Estimates from a network trained on simulations for real and hypothetical materials (not simulated directly):

GeAsS [Pnna, #52], N incorporated on the S sublattice by ML-r²SCAN+rVV10 with HSE06 band edges (remark: further charges may be stable) -> transition level above valence band (0/-1) 0.9 eV
RbBiO3 [R3, #146] by ML-r²SCAN, without spin-orbit coupling, over all directions -> mean electron mass 0.6 electron masses